## amorphous Si61La39 oxide
an ML model of a learned potential results
density (d): 4.00 g/cm^3

## non-crystalline Hf0.51La0.29Zr0.2O1.855
ML-r2SCAN+rVV10 results
remark: a learned potential made the glass
Young modulus: 119 GPa

## ScCrO3 (scandium chromite) [R-3], O monovacancy (V_O)
ML-HSE06 results
remark: further charges may be stable
donor level (1+/0) above E_v: 2.51 eV

## F20Pb7Sb2 [P-1]
ML-HSE06 results
estimated band gap: 5.55 eV

## Cs3Sb2Cl9 (caesium antimony chloride) [C2/m]
ML-HSE06 results
estimated band gap: 3.03 eV

## Mo3Si/AlGaN2 (000-1) contact
ML-r²SCAN results
interfacial energy σ: 1.69 J/m^2

## Cr [Im-3m], dilute Ir solute
ML-r²SCAN results
ΔH_sol (elemental solute reference): 0.01 eV

## In0.125Ga0.875As0.4375P0.5625–AlAs0.3125P0.6875 heterointerface, strained to GaP (110)
ML-HSE06+SOC results
remark: this method failed a lab check
valence-band offset (first layer minus the second layer): 0.76 eV

## GeRbS8SnTa [P-1], Hf incorporated on the Ta sublattice (Hf_Ta), in the growth regime where the defect forms most readily
ML-r2SCAN+rVV10 with HSE06 band edges results
remark: further charges may be stable
defect formation enthalpy with the Fermi energy at midgap: 0.43 eV

## TlInBr3 [P-421m]
ML-r2SCAN+rVV10 results
shear modulus: 5.9 GPa

## ordered Cs2NaMg1.5Hg0.5BeSb3 [I4/mmm]
ML-r2SCAN+rVV10 results
bulk modulus B_0: 23.4 GPa

## AlCTa3(010) [Cmcm]
ML-RPBE results
E_ads(H) from RPBE: -0.81 eV

## amorphous Mo69Zr31 oxynitride with 50% N
ML-r²SCAN results
remark: a learned potential made the glass
dielectric constant κ (static): 25.1

## ZnTiO3 [R-3], neutral O vacancy, O-rich
ML-HSE06 results
energy of formation: 5.27 eV

## CaH5Li [Pnma]
ML-r²SCAN results
bulk modulus B_0: 35.9 GPa

## Ba3Ti2O7 [Cmmm], O migration by the vacancy mechanism, charge: -2, path: the easiest
ML-r2SCAN on a learned potential's paths results
E_mig: 0.68 eV

## Te4W3(2-1-13) [R-3]
ML-r²SCAN results
γ_surf: 0.32 J/m^2

## amorphous Zn72In15Hf10Sn3 oxide
ML-r²SCAN results
remark: a learned potential made the glass
dielectric constant κ (static): 14.6

## non-crystalline Ga0.12Ge0.36Te0.21Se0.31
ML-r2SCAN+D3 results
remark: a learned potential made the glass
estimated band gap (tail states excluded): 1.31 eV

## amorphous Al60Si40 oxynitride with 21% N
ML-r2SCAN with HSE06's shift results
remark: a learned potential made the glass; this method failed a lab check
estimated Tauc gap: 5.46 eV

## InO3Ti [P21/c]
ML-r2SCAN+U results
heat of formation: -2.61 eV atom⁻¹

## In0.375Al0.625P–GaSb heterointerface, strained to InAs (001)
ML-HSE06+SOC results
remark: this method failed a lab check
conduction-band offset (second layer minus the first layer): 0.32 eV

## ordered Mg0.75Hg0.25S [P-43m], Co incorporated on the Mg sublattice (Co_Mg)
ML-r2SCAN with HSE06 band edges results
remark: further charges may be stable
donor level (1+/0) above E_v: 0.66 eV

## AgCa2Ge2 [P4/mbm]
ML-PBEsol results
shear modulus: 35.4 GPa

## Sr6Zr6AlSi9NO40 [P212121]
ML-HSE06 results
estimated band gap: 4.79 eV

## Bi2O4Sr [Fd-3m], F incorporated on the O sublattice (F_O)
ML-r2SCAN with HSE06 band edges results
remark: further charges may be stable
donor level (1+/0) above E_v: 2.76 eV

## LaMg3Sn4Y2 [Cm]
ML-r²SCAN results
heat of formation: -0.62 eV atom⁻¹

## La3PdRh [P-1]
ML-r²SCAN results
Drude plasma frequency: 2.34 eV

## NiAl(110) on NaCl(110) (rock salt structure)
ML-r2SCAN+rVV10 results
remark: this method failed a lab check
interfacial cleavage energy: 0.39 J/m^2

## CaO13Sc4Si3 [P63]
ML-r²SCAN results
ε_inf: 3.56

## Ni3ScSi2 [C2/m]
ML-r²SCAN results
heat of formation: -0.74 eV atom⁻¹

## Ca7Y11Ga28Ni10Au7 [Cmc21]
ML-r²SCAN results
Drude plasma frequency: 2.56 eV